# A fitted model's guesses for possibly hypothetical materials

crystal & theory & remark & φ$_{Bn}$ [eV] \\
\hline
Y on AlGaAs2(110) & ML-r²SCAN with HSE06 band edges & this method failed a lab check & 0.67 \\
film of ScAg$_4$ on GaN (000-1) & ML-r²SCAN with HSE06 band edges & this method failed a lab check & 0.70 \\